- Ti3Pd5Zn in P63/mcm: ML-DFT (r2SCAN) reflectance (dip in reflectance) 47 %
- PaRhCu in Cmmm: ML-DFT (r2SCAN) daylight through a 10 nm film 20 %
- HgUSbTe in R3m, 300 K: ML-r2SCAN+rVV10 tunnelling percent of conductivity 6
- Pd3Zn in Cmmm: ML-DFT (r2SCAN) least unscreened plasma energy over polarisations 5.6 eV